Learned estimates of DFT results (not simulated directly):

Task: estimate the ML-r2SCAN with HSE06's shift result for Si0.59Al0.17P0.14Ti0.1O1.985 glass (remark: a learned potential made the glass; this method failed a lab check).
Answer: predicted Tauc gap 4.68 eV